Estimates, from a fitted model

Columns: ML-estimated bulk modulus [GPa]; ML-estimated volume per atom [Å^3]; ML-estimated linear thermal expansion coefficient [10⁻⁶/K]
CoCu2As2O6: 68 12.18 12.2
Er4Si4BAsO18: 163 11.67 5.4
NdRhAs: 116 20.4 10.7
Ba5Bi3O: 33.0 37.9 17.5
EuMoSe4: 39.1 25.4 14.4
Mo0.91Hf0.09: 244 15.99 5.7
YNi4Si12: 138 14.56 9.4
Sr3Al12Ag2: 64 21.3 15.9
Fe0.97Zn0.03O0.96: 154 10.15 13.6
SrSm2Tm2O7: 136 14.54 9.8
RuMoCr2O8: 208 10.31 6.7
AuSb: 68 23.3 15.2
Co3(SnTe)2: 84 18.58 14.3
Ir0.6566Ru0.0134S2: 121 16.58 8.4
CaCo1.085Cu0.0785Ni0.7065As2 (No. 139): 69 16.81 16.1
RbCaVS4: 22.8 26.5 21.8